# Estimates from a network trained on simulations for materials that may not exist (not first-principles results)

Q: What does ML-r2SCAN give for Ni3Ag7As7 in Imma?
A: The compression modulus is 92 GPa.

Task: estimate the ML-r2SCAN result for Zn3MnS4 in Imm2.
Answer: compression modulus 73 GPa

Task: estimate the ML-r2SCAN result for PrBe2Ga3Ir21Au3 in Cmc21.
Answer: compression modulus 262 GPa

Q: What does ML-r2SCAN give for CaBeGa2O5 in Fd-3m?
A: The compression modulus is 181 GPa.

Task: estimate the ML-r²SCAN+rVV10 result for CsZnInAs3P in P21/m.
Answer: compression modulus 34 GPa

Q: What does ML-r²SCAN+rVV10 give for Al5Li4Te4 in I4/m?
A: The compression modulus is 32 GPa.

Q: What does ML-r2SCAN give for Ba2CaCuTeIrO9 in P312?
A: The compression modulus is 99 GPa.

Task: estimate the ML-r2SCAN result for BaCrMo2PdPt2 in I4/mmm.
Answer: compression modulus 104 GPa